Estimated by a model fitted to DFT

Task: estimate the ML-predicted r2SCAN+rVV10 result for Sn(100) on ZrO2(001) (baddeleyite structure) (remark: this method failed a lab check: a work of adhesion's change between two substrates).
Answer: work of separation W_sep 0.62 J m-2

Task: estimate the ML-predicted r2SCAN+rVV10 result for a Pnma LaRhO₃(001)/P-4m2 Si₃Ge(112) [diamond structure (110)] junction.
Answer: work of separation W_sep 3.37 J m-2